Estimates from a network trained on simulations for possibly hypothetical materials:

crystal, symmetry, system, method, result
Mg₂SSc₂Se₄, "P-3m1, No. 164", at 300 K, ML-r2SCAN+rVV10, CV 1.80 MJ/(m³ K)
Sr2MgSn, Fm-3m, -, ML-r²SCAN, real part of the relative permittivity at 633 nm 1.5
Mn₁₂P₇Th₂, "P-6, No. 174", -, ML-r²SCAN, perceptual lightness L* 75.8
K₂O₃₂Ta₁₅, "R-3, No. 148", -, ML-r²SCAN, interband part of Im ε(ω) at a photon energy of 3 eV 1.61
Zr3Pd2In, Cmm2, -, ML-r²SCAN, shear-wave speed cs 2.02 km/s
Ba₄FeIn₂LaSe₁₀, "P-1, No. 2", -, ML-r2SCAN+rVV10 shifted to the HSE06 gap, 589 nm refractive index 2.69
monoclinic Ba₂TiO₄(010)/thortveitite-type In₂Si₂O₇(110) interface, -, -, ML-r2SCAN+rVV10, interfacial dipole shift -2.20 eV
MgSb₂Te₄, "R-3m, No. 166", at 300 K, ML-r2SCAN+rVV10, lattice thermal conductivity along the c axis 0.66 W/mK
AlAuFeMg, "F-43m, No. 216", -, ML-r²SCAN, mean atomic volume 15.0 Å³ per atom
AlGe₂Mg, "Fm-3m, No. 225", -, ML-r²SCAN, interband part of Im ε(ω) at a photon energy of 1.5 eV 13.1
Li4FeVU2O12, P1, -, ML-r2SCAN+U, E(VB) − E(VB−1) in the spin channel of the valence-band maximum 0.100 eV
AsCl₃O, "P2₁2₁2₁, No. 19", -, ML-r²SCAN, effective mass of holes in the c direction 12.7 m_e